crystal	space group	case	method	work function [eV]
(100) cubic NiMn2 surface	#227	-	ML-r2SCAN	3.97
SrPd3Si5	Pmmn	(102) surface	ML-r2SCAN	4.04
InSnSb	P63mc	(10-10) surface	ML-r²SCAN+rVV10	4.19
(11-22) hexagonal YSi2 surface	-	-	ML-r²SCAN+rVV10	4.05